Rough figures, taken from calculations and perturbed at random

crystal; symmetry; system; functional; remark; result
wurtzite AlN; -; complex of Ca at an Al site and substitutional Zn on the Al sublattice; approximate HSE06; -; transition level below conduction band (-1/-2) 3.67 eV
monoclinic ZrO2; -; N on the O sublattice immediately neighbouring one F atom in an interstitial position; approximate HSE06; "N_O–F_i(0) can rearrange into a lower defect; N_O–F_i can rearrange into a lower defect"; energy of the 0/-2 transition above the valence band top 1.96 eV
HfZrO4; Pc; Mg_Hf-V_O pair, an ordered alloy; approximate HSE06; "the host may rearrange around Mg_Hf–v_O(+2); a lower state of Mg_Hf–v_O(+2) may be missing; the host may rearrange around Mg_Hf(0)"; binding energy (positive if they attract) (Mg_Hf(0) + v_O(+2) → Mg_Hf–v_O(+2)) 0.84 eV
β-Ga2O3; C2/m; nearest-neighbor pair of Mg in place of one Ga atom and substitutional Mg on the Ga sublattice; approximate HSE06; -; thermodynamic charge transition level (-1/-2) from the valence band 1.27 eV
β-Si3N4; -; H interstitial in the first coordination shell of a single O atom replacing N; approximate HSE06; "the host may rearrange around O_N–H_i(0); the host may rearrange around O_N(0)"; binding energy (positive if they attract) (between neutral defects) 3.96 eV
monoclinic HfO2; P21/c; nearest-neighbor pair of Ti in place of one Hf atom and an In atom occupying a Hf site; approximate HSE06; -; thermodynamic charge transition level (-2/-3) from the valence band 5.58 eV